Surrogate-model predictions

AuBr(001) covered by NiSb(10-11) by ML-estimated r2SCAN+rVV10 (remark: this method failed a lab check: work of separation) -> ideal work of separation (W_sep) 0.69 J/m2
KF(100) covered by AgCl(100) by ML-estimated r2SCAN+rVV10 -> ideal work of separation (W_sep) 0.42 J/m2
As₂Te₃(201) covered by MgAl₂C₂(10-11) by ML-estimated r2SCAN+rVV10 -> ideal work of separation (W_sep) 0.63 J/m2
P-3m1 Sc2C(0001) on P63/mmc BN(0001) by ML-estimated r2SCAN+rVV10 (remark: this method failed a lab check: work of separation) -> ideal work of separation (W_sep) 0.69 J/m2
CuPN₂(101) covered by SrSe(100) by ML-estimated r2SCAN+rVV10 -> ideal work of separation (W_sep) 1.63 J/m2
Sr₂PdO₃(001) covered by Sc₅Si₃(0001) by ML-estimated r2SCAN+rVV10 (remark: this method failed a lab check: work of separation) -> ideal work of separation (W_sep) 1.89 J/m2
Sr₃BiN(110) covered by SrMoO₄(001) by ML-estimated r2SCAN+rVV10 -> ideal work of separation (W_sep) 0.65 J/m2
PbSe(111) covered by cubic ZnS(111)A by ML-estimated r2SCAN+rVV10 -> ideal work of separation (W_sep) 0.43 J/m2
Fm-3m Au(110) on P63/m PrBr3(10-10) by ML-estimated r2SCAN+rVV10 (remark: this method failed a lab check: work of separation) -> ideal work of separation (W_sep) 0.39 J/m2
Ni(001) bonded to InTaO₄(010) by ML-estimated r2SCAN+rVV10 (remark: this method failed a lab check: a work of adhesion's change between two substrates) -> separation work 1.94 J/m2
bcc W(100) covered by LaCu₂(0001) by ML-estimated r2SCAN+rVV10 -> ideal work of separation (W_sep) 4.33 J/m2
PbO(100) covered by ScB₂(0001) by ML-estimated r2SCAN+rVV10 (remark: this method failed a lab check: work of separation) -> ideal work of separation (W_sep) 0.76 J/m2